The numbers that follow are not calculations or measurements: all are machine-learned estimates of what the specified method would give. Some random noise has been added.

Using ML-estimated r2SCAN, we find that the separation energy per unit area (after relaxation, impurity kept on the side that minimizes the energy) for the W(110)-on-polar orthorhombic hafnia-type ZrO2(110) interface carrying 5.4 atoms of Si per square nanometre (remark: not checked against measurements) is 1.4 J/m2.
Based on ML-estimated HSE06, the neutral-pair binding energy (positive when the pair is more stable than its separate neutral parts) for one P atom in place of a host Ca atom in the first coordination shell of a vacancy on the Ca sublattice in fluorite CaF2 is estimated at 6.94 eV.
What does ML-estimated r2SCAN give for the separation energy per unit area (after relaxation, impurity kept on the side that minimizes the energy) of the Sn(100)-on-TaN(11-20) (ε-TaN structure) interface carrying 13.4 S atoms per square nanometre (remark: not checked against measurements)? 0.3 J/m2.
What does ML-estimated HSE06 give for the pair binding energy of B on the Si sublattice paired with the Mn_i defect at nearest-neighbour distance in SiGe, ordered as zinc blende (the real alloy is random) (remark: all defects neutral)? about 1.52 eV.
This section concerns the vacancy-centred Bi2Te2V cluster in silicon (remark: all defects neutral), whose overall binding energy in ML-estimated HSE06 is 9.2 eV.
The ML-estimated HSE06 pairing energy (isolated neutral defects minus neutral pair, positive if bound) for Pt at an interstitial site immediately neighbouring the Na_Zn substitutional defect in ZnS (F-43m) is about 2.57 eV.
Next is the S-on-Ge substitution and Zr on the Ge sublattice side by side in SiGe, ordered as zinc blende (the real alloy is random), where ML-estimated HSE06 puts the pair binding energy (neutral charge states, negative if unbound) at about 0.7 eV.
We consider one W atom in an interstitial position at the interface between Sn (white tin) and Si(111) (remark: an idealized interface), for which the ML-estimated r2SCAN segregation energy (best interface site versus semiconductor bulk, negative values favour pile-up) is -1.0 eV.
We consider In on a host lattice site sitting between the NbAu2 (relaxed from COD 1510446) film and the Si(111) surface (remark: an idealized interface), for which the ML-estimated r2SCAN interface segregation energy (lowest-energy interface site minus semiconductor bulk site) is -1.5 eV.
In ML-estimated r2SCAN, the interfacial segregation energy associated with Cr (bcc) on Ge(001) with a substitutional As atom at the interface (remark: an idealized interface) is -1.1 eV.
In this work, the defect-pair binding energy (all species neutral, positive for attraction) for the Fe_i defect adjacent to the Na_Ge substitutional defect in SiGe, ordered as zinc blende (the real alloy is random) at the ML-estimated HSE06 level is 2.59 eV.
For a system consisting of one Cu atom in an interstitial position attached to a vacant site bordered by one Al in substitutional positions in Ge (Fd-3m), the ML-estimated HSE06 incremental binding energy (separate cluster and interstitial minus the combined complex, all neutral) is 2.9 eV.
ML-estimated HSE06 binding energy (energy released when two neutral defects form a neutral pair) for an extra Ta atom between lattice sites as a nearest neighbour of a single Cr interstitial in crystalline InGaZnO4, with Ga and Zn ordered in rows: 0.8 eV.
Result for SiGe (F-43m) containing Ca occupying one Ge site and substitutional Br on the Si site as nearest neighbours, ML-estimated HSE06 level, neutral-state binding energy: 3.4 eV.
What does ML-estimated HSE06 give for the capture energy (drop in energy on adding one neutral interstitial to the neutral cluster) of the defect in Si (Fd-3m) made by adding the Mn_i defect to a complex of one vacancy and two N on adjoining lattice sites? about 2.3 eV.
Within ML-estimated HSE06, the neutral binding energy (referenced to the two isolated neutral defects, positive if pairing is favoured) for the Br-on-S substitution and Ge on the Mo sublattice on neighbouring sites in bulk 2H-MoS2 comes to about 1.68 eV.
